Surrogate-model predictions.

compound; space group; functional; predicted band gap [eV]
Mg2Sn2Sb3As; C2; ML-HSE06 with spin-orbit coupling; 0.8
Ba3AgCr4P8N32; P1; ML-hybrid DFT (HSE06); 0.7
Zr2HfK2Si3O13; P63/m; ML-hybrid DFT (HSE06); 6.4
Ti3N4; P63/m; ML-hybrid DFT (HSE06); 2.0
P2TeO6F2; P-1; ML-hybrid DFT (HSE06); 5.4
K2Cs7Sb4Br21; I212121; ML-HSE06 with spin-orbit coupling; 2.6
Fe2CaKCs4I7Br2; C2/m; ML-hybrid DFT (HSE06); 3.0
Al3AgAs2S2; P-4m2; ML-GW (G₀W₀@HSE06); 2.8
Mn3TiO6; P1; ML-hybrid DFT (HSE06); 1.5
SiY4Ti3O14; R-3m; ML-hybrid DFT (HSE06); 4.4
CoHgCs2Cl6; Fm-3m; ML-hybrid DFT (HSE06); 2.0
Ba3UO2(TeO3)4; C2/c; ML-hybrid DFT (HSE06); 3.9